- monolayer SnSe on TiC(100): ML-r²SCAN+rVV10 unrelaxed work of separation W_sep 0.75 J m⁻²